Surrogate-model predictions

## ZnO, In atom at an interstitial site [+1], wurtzite
ML-r2SCAN results
hopping barrier for long-range diffusion: 0.74 eV

## rhombohedral YOF, diffusing Na interstitials [+1]
surrogate r2SCAN results
energy barrier for diffusion (excluding formation): 1.91 eV

## Ag [Fm-3m], vacancy-mediated Ba_Ag (V_Ag partner), fcc
ML-predicted r2SCAN results
activation energy for migration: 1.21 eV

## TiO$_2$ [P4$_2$/mnm], migration of the vanadium interstitial, rutile, q = +2
estimated r²SCAN results
migration barrier: 1.46 eV

## SiC [F-43m], Bi migration by the interstitial mechanism, 3C, charge +3
estimated r2SCAN results
rate-limiting migration barrier: 3.17 eV

## C [Fd-3m], +2 state of Pd atom at an interstitial site, diamond-cubic
ML-predicted r2SCAN results
migration enthalpy: 3.44 eV

## ZrO2 [P21/c], migration of interstitial C, monoclinic, charge 0
ML-predicted r2SCAN results
activation energy for migration: 2.12 eV

## HfZrO4 [Pc], Ta atom at an interstitial site, q = +5, ordered ferroelectric
ML-predicted r2SCAN results
long-range migration barrier: 2.51 eV

## bulk 2H-WSe2, interstitially diffusing P carrying total charge +1
ML-estimated r2SCAN results
hopping barrier for long-range diffusion: 0.95 eV

## Al2O3 [C2/m], Bi on interstitial sites, q = +1, θ-phase
ML-predicted r2SCAN results
kinetic barrier to long-range diffusion: 0.81 eV

## GaP, C_P-V_P pair carrying total charge +2, zinc-blende
ML-predicted HSE06 results
hopping barrier for long-range diffusion: 2.49 eV

## BeO [P63mc], La migration by the interstitial mechanism, wurtzite, charge +3
surrogate r2SCAN results
hopping barrier for long-range diffusion: 2.54 eV

## HfSiO4 [I41/amd], N_int [+1], zircon-type
ML-predicted r2SCAN results
energy barrier for diffusion (excluding formation): 1.78 eV

## MgO [Fm-3m], mobile interstitial Ga in charge state -1, rock-salt
surrogate r2SCAN results
migration energy: 0.79 eV

## β-Ga2O3, Ta interstitial carrying total charge +4
estimated HSE06 results
diffusion barrier: 1.51 eV

## fcc Pt, Sn_Pt–V_Pt pair
estimated r2SCAN results
energy barrier for diffusion (excluding formation): 1.36 eV

## ZnS [F-43m], +4 state of interstitial Si atoms, zinc-blende
estimated r2SCAN results
migration energy: 2.07 eV

## BAs [F-43m], Cr migration by the interstitial mechanism, zinc-blende, charge +3
ML-estimated HSE06 results
long-range migration barrier: 2.53 eV

## LiTaO3 [R3c], +2 state of S_int, rhombohedral
estimated r2SCAN results
diffusion barrier: 1.23 eV

## Ge [Fd-3m], interstitial tin diffusion, diamond-cubic, charge +1
ML-r2SCAN results
migration energy: 1.05 eV

## zinc-blende ZnSe, Mo atom at an interstitial site in the 0 charge state
ML-HSE06 results
long-range migration barrier: 1.05 eV

## Si, Li_Si + V_Si complex in the +1 charge state, diamond-cubic
ML-estimated HSE06 results
migration barrier: 1.5 eV